Al3Sc(111) in contact with LaGaO3(010); ML-r2SCAN+rVV10 (remark: this method failed a lab check); ideal work of separation: 2.50 J/m2
GaBa gate on amorphous SiO2; ML-r²SCAN (remark: a learned potential made the glass; this method failed a lab check); effective gate work function φ_m,eff: 2.79 eV
monolayer GaS on Ti(0001); ML-r2SCAN+rVV10; rigid work of separation: 5.99 J/m2
Ag2F(01-11)/NaN3(01-12) interface; ML-r2SCAN+rVV10 with HSE06 band edges (remark: this method failed a lab check); electron injection barrier: 3.20 eV
ordered Ba1.75Ca0.25ZrTe3.5Se0.5 [P21, No. 4]; ML-HSE; estimated E_g: 1.03 eV
(210) SnCoTe surface [P21/c, No. 14], from the bulk band edges; ML-r²SCAN; valence band maximum below the vacuum level: 4.69 eV
CaNi2O4 [C2/m]; ML-r2SCAN+U; K_0: 125 GPa
Ru3HoLaO6 [R3, No. 146]; ML-HSE (remark: 4f levels left out); estimated E_g: 1.61 eV